Predictions of a model fitted to DFT for real and hypothetical materials (not calculations):

When K4HgCdSbP [R3m] is calculated with ML-DFT-r2SCAN, the shear modulus μ is 8 GPa.

When Y2Mg3AlZn2Pd4 [C2] is calculated with ML-DFT-r2SCAN, the shear modulus μ is 25 GPa.

When tetragonal strontium magnesium cobalt phosphide (SrMgCo₅P₂) [P4/mmm] is calculated with ML-DFT-r2SCAN, the shear modulus μ is 56 GPa.

We ran ML-DFT-r2SCAN on trigonal Zr₉CoNi₉Pb₈Bi [P31m] and found that its shear modulus μ is 67 GPa.

We ran ML-DFT-r2SCAN on orthorhombic ZrMn₃ intermetallic [Pnma] and found that its shear modulus μ is 65 GPa.

We ran ML-DFT-r2SCAN on trigonal Ba₂Ti₂CoPt₃ intermetallic [P3m1] and found that its shear modulus μ is 24 GPa.

When monoclinic potassium sodium uranium oxide (KNaU₄O₁₂) [Cm] is calculated with ML-r2SCAN+U, the shear modulus μ is 50 GPa.

When tetragonal Sr₃Au₃Ga intermetallic [I4̄2m] is calculated with ML-DFT-r2SCAN, the shear modulus μ is 15 GPa.

We ran ML-r2SCAN+D4 on orthorhombic LiBiCuSbS₄ [Pmn2₁] and found that its shear modulus μ is 20 GPa.

We ran ML-DFT-r2SCAN on Sc8SbO4(NbO4)7 [I-42m] and found that its shear modulus μ is 56 GPa.

We ran ML-DFT-r2SCAN on orthorhombic La₉Tb₃Mg₁₀In₂ intermetallic [Cmmm] and found that its shear modulus μ is 21 GPa.

We ran ML-DFT-r2SCAN on monoclinic Ba₃SrAu intermetallic [Cm] and found that its shear modulus μ is 6 GPa.